Machine-learning estimates, not calculations

Calculations on P on N's site next to Sn on Si's site in beta-Si3N4 [P63/m] with ML-predicted HSE06 yield a binding energy of the complex (positive if bound) for Fermi level at the valence band maximum of 1.45 eV.